barium iridium aluminum germanide BaIrAlGe [P4/nmm, no. 129] by ML-r2SCAN meta-GGA → predicted band gap with spin-orbit coupling 0.00 eV
CuPdSbS3 [P212121, no. 19] by ML-r2SCAN+rVV10 → predicted band gap with spin-orbit coupling 0.64 eV
strontium niobium manganese oxide Sr2NbMnO6 [I41/amd, no. 141] by ML-r2SCAN meta-GGA → predicted band gap with spin-orbit coupling 0.55 eV
Cs5RaPuNb4O15 [P-3m1, no. 164] by ML-r2SCAN meta-GGA → predicted band gap with spin-orbit coupling 0.70 eV
rubidium scandium plutonium sulfide Rb2Sc2PuS6 [P-1, no. 2] by ML-r2SCAN+rVV10 → predicted band gap with spin-orbit coupling 0.72 eV
sodium hafnium fluoride Na3HfF7 [Cm, no. 8] by ML-r2SCAN meta-GGA → predicted band gap with spin-orbit coupling 7.14 eV
copper antimony disulfide [Pnma, no. 62] by ML-GW (G0W0 from r2SCAN) → predicted band gap with spin-orbit coupling 1.16 eV
Si(BO3)F [R3] by ML-HSE06 hybrid DFT → predicted band gap with spin-orbit coupling 8.23 eV
indium gold germanide InAuGe [P63mc, no. 186] by ML-r2SCAN meta-GGA → predicted band gap with spin-orbit coupling 0.00 eV
intermetallic Ti2Pd3 [P4/nmm, no. 129] by ML-r2SCAN meta-GGA → predicted band gap with spin-orbit coupling 0.00 eV
Rb3LaCl6 [R-3] by ML-r2SCAN+rVV10 → predicted band gap with spin-orbit coupling 5.37 eV
zinc nickel iridium oxide Zn2NiIrO6 [P21/c, no. 14] by ML-r2SCAN+U → predicted band gap with spin-orbit coupling 0.27 eV
lithium cadmium aluminum telluride LiCdAlTe3 [C222, no. 21] by ML-r2SCANh → predicted band gap with spin-orbit coupling 2.54 eV
C8F18Al12 [P-1, no. 2] by ML-HSE06 hybrid DFT → predicted band gap with spin-orbit coupling 2.57 eV
FeCr3Se8 [Imm2] by ML-r2SCAN meta-GGA → predicted band gap with spin-orbit coupling 0.00 eV
ZrCrO5 [C2/c] by ML-HSE06 hybrid DFT → predicted band gap with spin-orbit coupling 2.85 eV
nickel platinum oxide Ni2PtO4 [C2/m, no. 12] by ML-r2SCAN meta-GGA → predicted band gap with spin-orbit coupling 1.15 eV
CuH24C32N9Cl6 [P-1] by ML-HSE06 hybrid DFT → predicted band gap with spin-orbit coupling 2.76 eV
FeSn2As2O8F8 [P1] by ML-r2SCAN+U → predicted band gap with spin-orbit coupling 1.11 eV
potassium mercury tin chloride KHgSnCl5 [C2/c, no. 15] by ML-r2SCAN+U+rVV10 → predicted band gap with spin-orbit coupling 2.10 eV
intermetallic Cr5CoAl4 [P4/mmm, no. 123] by ML-r2SCAN meta-GGA → predicted band gap with spin-orbit coupling 0.00 eV
ScCo6In6 [P6/mmm] by ML-r2SCAN meta-GGA → predicted band gap with spin-orbit coupling 0.00 eV
Cs2K2OCl2 [P-1] by ML-HSE06 hybrid DFT → predicted band gap with spin-orbit coupling 2.58 eV
rubidium copper phosphide Rb3Cu3P2 [R-3m, no. 166] by ML-HSE06 hybrid DFT → predicted band gap with spin-orbit coupling 2.05 eV